ML estimates for known or invented materials (not calculations).

compound	space group	system	functional	ionization potential [eV]
TaO(SbO$_{4}$)	P4/nmm	(001)-oriented surface	ML-r2SCAN	8.2
sodium dititanate (Na$_{2}$Ti$_{2}$O$_{5}$)	Ccc2	(010)-oriented surface	ML-r2SCAN	5.4
SiTeO$_{5}$ (31-4)	C2/c	-	ML-r2SCAN	7.7
RaCu$_{2}$O$_{4}$ (112)	Cmmm	-	ML-r2SCAN+U	5.2
lithium selenide (Li$_{2}$Se)	Pnma	(011)-oriented surface	ML-r2SCAN	4.7
tuite (tricalcium phosphate)	-	(11-23)-oriented surface	ML-r2SCAN+rVV10	6.6
YBaCO$_{3}$ (010)	Ibca	-	ML-r2SCAN	3.4
C$_{28}$H$_{34}$N$_{8}$O$_{8}$S$_{2}$ (01-1)	P-1	-	ML-r2SCAN+rVV10	5.4
Sr$_{2}$TaO$_{3}$N (001)	Immm	-	ML-PBEsol	3.0
TlAlS$_{2}$ (10-14)	R-3m	-	ML-r2SCAN+rVV10	5.0
K$_{2}$BaU$_{2}$BTe$_{3}$O$_{6}$ (100)	Pnma	-	ML-r2SCAN	3.7
FeHf$_{7}$Zr$_{8}$O$_{32}$ (102)	I-42m	-	ML-PBEsol	6.2
MgCd3S4	Pmn21	(010) surface	ML-r2SCAN	6.5
KRuO3	R-3	(0001) surface	ML-r2SCAN	2.6
SrRaYBiO$_{6}$ (001)	P2$_{1}$	-	ML-r2SCAN	4.4
Na$_{2}$Cd$_{3}$GeTe$_{3}$Se$_{3}$ (10-1)	P1	-	ML-r2SCAN	5.3
SnV3O9	P21	(001) surface	ML-r2SCAN+U	6.9
Mg$_{5}$CdO$_{6}$ (10-1)	C2/m	-	ML-r2SCAN+rVV10	5.0
ordered ZnSe$_{0.5}$S$_{0.5}$ (001)	P2$_{1}$/m	-	ML-r2SCAN+rVV10	6.0
Cs2ZnTiS4	Fddd	(311) surface	ML-r2SCAN+D4	5.0
CaSn$_{2}$GeTe$_{4}$ (102)	P2/m	-	ML-r2SCAN+rVV10	4.2
KCoPd2O6	C2/m	(001) surface	ML-r2SCAN	3.1
ordered Mg$_{0.5}$Zn$_{0.5}$Te$_{0.25}$Se$_{0.5}$S$_{0.25}$ (11-1)	P1	-	ML-r2SCAN+rVV10	6.1
(CO$_{2}$)$_{2}$(SO$_{3}$)	P2$_{1}$	(101)-oriented surface	ML-r2SCAN+rVV10	8.9